# Neural-network predictions for materials that may not exist (not calculations)

Calculations on a magnesium-site vacancy in MgN₂C₂ in Cmce with ML-r2SCAN with HSE06 band edges (remark: further charges may be stable) yield a transition level above valence band (0/-1) of 1.67 eV.
Calculations on the (010) surface of PbSn3O8 in Immm with ML-r²SCAN yield an ionization potential of 7.74 eV.
Calculations on Sr₀.₅Ca₀.₅HfO₃/KTa₀.₇₅Nb₀.₂₅O₃ on SrTiO₃(001) with an ML model of a dielectric-dependent hybrid with spin–orbit coupling (remark: this method failed a lab check) yield a hole barrier from the first layer into the second of -0.09 eV.
With ML-r2SCAN+rVV10, we obtain for amorphous W49Si34Ti11La6 oxide (remark: a learned potential made the glass) a Young's modulus of 43.8 GPa.
With ML-r²SCAN, we obtain for CuBeCr₄S₈ in F4̄3m a plasma frequency of 1.51 eV.
With ML-r2SCAN with HSE06 band edges, we obtain for a magnesium-on-phosphorus antisite in K₄MgP₁₄ in P2/c (at the chemical potential limit most favorable to the defect) (remark: further charges may be stable) a formation energy with Fermi level in mid gap of 2.24 eV.
With ML-r²SCAN, we obtain for amorphous Hf–La–O–N (31.6 at.% Hf, 6 at.% La, 43.1 at.% O and 19.4 at.% N) (remark: a learned potential made the glass) a static dielectric constant of 23.4.
Calculations on CeLaH2Br4 in P-6m2 with ML-r2SCAN+rVV10 yield an electron effective mass of 37 m_e.
With ML-r2SCAN+rVV10, we obtain for 2L-PdS₂ (remark: this method failed a lab check) a work of separation of 0.400 J/m².
With ML-r²SCAN, we obtain for Hf7B10N2 in R-3m a formation energy of -1.24 eV/atom.
With ML-r2SCAN with HSE06 band edges, we obtain for a substitutional germanium impurity at the antimony site in SbO(AsO₄) in P2₁2₁2₁ (remark: further charges may be stable) a transition level above valence band (+1/0) of 0.97 eV.
Calculations on Na₉Bi₁₃Sb₃ in P2/m with ML-r2SCAN+rVV10 yield a formation energy of -0.25 eV/atom.
Calculations on a (100)-oriented KLaP₂Te₆ surface in P2₁/c with ML-r2SCAN+rVV10 yield an ionization potential of 5.10 eV.
With ML-r²SCAN, we obtain for GdSc₁₅O₂₄ in C2 a predicted band gap of 4.31 eV.
Calculations on Ca6ZnFePd7Pt in Pmm2 with ML-r²SCAN yield a resistivity at 300 K of 18.6 μΩ cm.
With ML-r²SCAN, we obtain for Ti₂Al₉Zn₆ in C2/m a predicted band gap of 0.00 eV.
Calculations on Te on Si's site in Ag2CdSiSe3S in Cm with an ML model of the study of a defect (r2SCAN+rVV10, against HSE06's band edges) (remark: further charges may be stable) yield a defect's formation energy in mid-gap, under the growth that favours it of 1.69 eV.
Calculations on ScCo₆B₄ in P6/mmm with ML-r2SCAN, quasi-harmonic to first order yield a mean linear thermal expansion at 300 K by r2SCAN of 8.0 10⁻⁶/K.
With ML-HSE, we obtain for an arsenic-on-tin antisite in ZnSnAs₂ in I4̄2d (remark: further charges may be stable) a transition level above valence band (+1/0) of 0.68 eV.
With ML-rev-vdW-DF2, we obtain for Sb₂Cl₄ in P2₁/c a predicted band gap of 1.21 eV.
With an ML model of a learned potential, we obtain for amorphous Al–La–Sr–O (18.5 at.% Al, 13.1 at.% La, 10.5 at.% Sr and 57.9 at.% O) a density of 4.46 g/cm³.
With ML-r²SCAN, we obtain for Sc2Ta3V3Sb2 in I4mm a predicted band gap of 0.00 eV.
With ML-r²SCAN, we obtain for Ag₃Sn deposited on Ga₂AsP(001) an interface energy of 0.74 J/m².
With ML-r2SCAN+rVV10, we obtain for tetragonal TaMoN(001) on a SiO₂(101) (P4₁2₁2) substrate (remark: this method failed a lab check) a work of separation of 2.12 J/m².